Approximate values from a learned model for materials that may not exist (not first-principles results):

| Compound | Method | Remark | Effective work function [eV] |
|---|---|---|---|
| HfSiO4/Be3Pd interface | ML-DFT (r2SCAN) | a learned potential made the glass; this method failed a lab check | 4.03 |
| HfO2/crystalline Tc3Ta interface | ML-DFT (r2SCAN) | a learned potential made the glass; this method failed a lab check | 4.12 |